Estimates, from a fitted model

For each compound: ML-estimated formation enthalpy [eV/atom]; ML-estimated Debye temperature [K]; ML-estimated melting temperature [K]
Sc2Zn17: -0.25 386 1106
Br3Eu: -2.03 149 879
KTl2F7: -2.12 225 815
Dy2MgO4: -3.63 442 2332
ordered ScAl1.5Ga2.5: -0.44 339 1092
Mg(LiO)2: -2.50 876 1836
Rb3GeTe3: -0.95 135 903
Ca6Zn9Ga4P14: -0.77 389 1515
RbHgBr3: -1.19 127 611
TiPt7: -0.42 274 1931
Co0.25Ge0.75: -0.11 388 983
ScH3: -0.52 708 1218
MnBa2O4: -2.68 342 1761
Te0.41Se0.59 (P3121): -0.04 157 614
SiAg (R-3m): 0.09 297 937
MgPt (Pm-3m): -0.80 296 1977
Na8Pd3C3O13: -1.63 366 1094
Cs4CdBr6: -1.86 114 844
GdS3Fe: -1.45 300 1491
Ti4Sn: -0.30 346 1725
CsCe2SnBr9: -1.93 135 858
BPb3: 0.13 121 676
Zr5H3: -0.43 312 1550
ScCr4Al8: -0.26 556 1610
Sr3GaTe4Cl: -1.62 185 1337
Ca3Sb: -0.77 266 1577
Pr2CuPtO6: -2.30 338 1910
NdH2Br: -1.22 257 1193
Eu12Dy2S5Cl20: -2.67 220 1236
Nd2Ir2S7 (Fd-3m): -1.34 317 1730
CaO3S: -2.40 411 1172
NiMo6O13: -1.94 514 1662